Crystal  Space group  System  Functional  Remark  Result
Ga$_{0.6875}$In$_{0.3125}$As/Ge heterojunction, coherently strained to (001)-oriented GaAs  -  -  ML-HSE06 + SOC  this method failed a lab check  E$_c$(Ge) - E$_c$(In$_{0.3125}$Ga$_{0.6875}$As) 0.27 eV
melt-quenched amorphous S-Te-Ge (38 at.% Te and 5 at.% Ge, balance S)  -  -  ML-r2SCAN+rVV10  a learned potential made the glass  formation energy 0.09 eV per atom
orthorhombic InPt$_4$Sc  Cmmm, no. 65  -  ML-DFT-r2SCAN  -  incompressibility 194 GPa
hexagonal Mg$_3$PtF$_2$Ga$_3$  P-62m, no. 189  -  ML-DFT-r2SCAN  -  incompressibility 88 GPa
monoclinic NiY$_2$Si$_2$(20-1) surface  C2/m, no. 12  -  ML-DFT-r2SCAN  -  vacuum work function 2.76 eV
melt-quenched amorphous Zr-S-Sb (24 at.% S and 8 at.% Sb, balance Zr)  -  -  ML-r2SCAN+rVV10  a learned potential made the glass  ρ 6.22 g/cc
ScTlSe2  R-3m  (0001) surface  ML-BEEF-vdW, on RPBE's structures  -  OH adsorption energy (BEEF-vdW) 0.86 eV
hexagonal MgTe (10-10) covered by cubic TiN (100)  -  -  ML-r2SCAN+rVV10  this method failed a lab check  W$_{sep}$ 0.59 J/m^2
SrCdZr2O6  C2/c  -  ML-r2SCAN+U, with HSE06's ε∞  -  static relative permittivity 12.4
cubic InIr$_4$CuTe$_8$  F-43m, no. 216  at 300 K  ML-DFT-r2SCAN  -  monoisotopic lattice thermal conductivity 7.7 W m⁻¹ K⁻¹
SnI$_4$O$_{12}$ (2L)  -  -  ML-r2SCAN+rVV10  this method failed a lab check  work of separation W$_{sep}$ 0.732 J/m^2
tetragonal Ir$_2$NiZr  P4/mmm, no. 123  -  ML-DFT-r2SCAN  -  incompressibility 252 GPa